# Surrogate-model predictions for known or invented materials (not simulated directly)

Calculations on BaHfS3 (Pnma) with ML-r2SCAN+rVV10 (remark: without LO-TO splitting) yield a highest phonon wavenumber at q = 0 (without LO–TO splitting) of 428 cm⁻¹.

With ML-DFT (r2SCAN), we obtain for KLi2AsSe4 (P-1) an ε_elec from r2SCAN of 4.77.

With ML-DFT (r2SCAN), we obtain for Ge3 Se4 Sr1 (No. 6) a hole mass of 0.48 m₀.

Calculations on Al1 Ca2 Te5 Y1 (No. 36) with ML-r2SCAN+rVV10 yield a hole mass of 0.75 m₀.

Calculations on the LiRhO2(0001) [R-3m]/Ge(111) [Fd-3m] interface with ML-r2SCAN+rVV10 with HSE06 band edges yield a valence band offset (film relative to the substrate) of -1.46 eV.

Calculations on Mg11 Sc1 Zn1 (No. 12) with ML-DFT (r2SCAN) yield an estimated bandgap energy of 0.00 eV.

With ML-r2SCAN+rVV10, we obtain for Mo-terminated Mo2B(001) (CuAl2 structure) covered by Zn(0001) (remark: this method failed a lab check) an ideal work of separation (W_sep) of 3.33 J m-2.

Calculations on Al1 Fr1 O6 Si2 (No. 15) with ML-DFT (r2SCAN) yield a hole mass of 5.0 m₀.

With ML-HSE06+SOC, we obtain for the junction between In0.1875Al0.625Ga0.1875P and Al0.6875Ga0.3125As grown on In0.25Al0.75As(001) (remark: this method failed a lab check) a valence band offset (first layer relative to the second layer) of -0.30 eV.

With ML-r2SCAN+U, we obtain for Ni17 O24 (No. 10) a rigidity modulus of 76 GPa.

Calculations on Ge1 Hg1 Mg1 Sn1 Te7 Zn3 (No. 8) with ML-DFT (r2SCAN) yield a formation energy from the elements of -0.43 eV/atom.

Calculations on yttrium sulfate (No. 167) with ML-DFT (r2SCAN) yield a hole mass of 9.5 m₀.